ML estimates:

- TlAmO₄ [P2₁/c]: ML-r2SCAN meta-GGA effective mass of electrons 2.0 mₑ
- C₃H₈Ge₄O₂S [P2₁/c]: ML-r2SCAN+rVV10 effective mass of electrons 1.2 mₑ
- NaSr₂NpCuSe₅ [P2₁]: ML-r2SCAN+rVV10 effective mass of electrons 10 mₑ
- Mn₂VSbO₆ [Pnma]: ML-r2SCAN+U effective mass of electrons 6 mₑ
- SrPb₃O₄ [C2/m]: ML-r2SCAN+rVV10 effective mass of electrons 0.5 mₑ
- Na₂Ca₃(BN₂)₂(CN₂) [P4₂/nnm]: ML-r2SCAN meta-GGA effective mass of electrons 0.6 mₑ
- Ba₃AlHO₄ [I4/mcm]: ML-r2SCAN meta-GGA effective mass of electrons 1.7 mₑ
- Mg3Be8Ga6Sn2N16 [C2/m]: ML-HSE06 with spin-orbit coupling where it matters, over all directions effective mass of electrons 0.3 mₑ
- Y3InN4 [P2/c]: ML-r2SCAN meta-GGA effective mass of electrons 0.4 mₑ
- Ag₃Sn₆S₂I₂Br₉ [C2]: ML-r2SCAN+rVV10 effective mass of electrons 0.6 mₑ
- CdGa₁₂P₁₂S [R3]: ML-r2SCAN meta-GGA effective mass of electrons 0.3 mₑ
- Lu₅GaS₉ [P1̄], carriers: electrons: ML-HSE06 with spin-orbit coupling where it matters, over all directions effective mass of electrons 0.6 mₑ
- Cs₄Rb₅Pu₂Cu₂Cl₁₉ [P6₃/mmc]: ML-r2SCAN+U+rVV10 effective mass of electrons 23 mₑ
- Ba2TiO4 [P6222]: ML-r2SCAN meta-GGA effective mass of electrons 1.3 mₑ
- BaGa₂H₄O₂ [I4/mmm]: ML-r2SCAN, without spin-orbit coupling, over all directions effective mass of electrons 0.4 mₑ
- Ga₃YN₄ [Cmc2₁]: ML-r2SCAN, without spin-orbit coupling, over all directions effective mass of electrons 0.24 mₑ
- Rb₂Tl₃Ag₅Pd₅F₃₀ [Amm2]: ML-r2SCAN+U effective mass of electrons 3 mₑ
- BeScAlTiO₆ [Pna2₁]: ML-r2SCAN meta-GGA effective mass of electrons 6 mₑ
- Ca₃GaSb₃ [Cmce]: ML-r2SCAN+rVV10 effective mass of electrons 0.4 mₑ
- Ir2RhAu3F18 [P1]: ML-r2SCAN+rVV10 effective mass of electrons 4 mₑ
- Sr₂CoMoO₆ [P1̄]: ML-r2SCAN+U effective mass of electrons 2.2 mₑ
- V₂Sb₄Se₁₃ [P1̄]: ML-r2SCAN+rVV10 effective mass of electrons 1.8 mₑ
- NaCo₂InF₈ [Cmmm]: ML-r2SCAN+U effective mass of electrons 0.6 mₑ
- YLu₂Pb₃S₆F₃ [Cm]: ML-r2SCAN+rVV10 effective mass of electrons 0.5 mₑ
- CsCdInBr6 [P312]: ML-r2SCAN+rVV10 effective mass of electrons 0.7 mₑ
- SrPb₂O₃ [P3̄]: ML-r2SCAN, over all directions effective mass of electrons 0.7 mₑ
- C₁₂H₁₆O₂ [P1̄]: ML-r2SCAN+rVV10 effective mass of electrons 4 mₑ
- C₇Li₈N₂O₃ [Pnma]: ML-r2SCAN+rVV10 effective mass of electrons 2.4 mₑ
- TlAsV2Se8 [P-3m1]: ML-r2SCAN meta-GGA effective mass of electrons 0.8 mₑ
- K₃Pt₂O₄ [Cmcm]: ML-r2SCAN meta-GGA effective mass of electrons 16 mₑ
- Rb₄AuBr₃ [Cmmm]: ML-r2SCAN+rVV10 effective mass of electrons 0.8 mₑ
- BeAl₂Si₃O₁₀ [P1̄]: ML-r2SCAN meta-GGA effective mass of electrons 0.5 mₑ